hexagonal Zr(0001) on an orthorhombic GeS(100) substrate / ML-r²SCAN+rVV10 (remark: this method failed a lab check) / interfacial work of separation 2.8 J/m2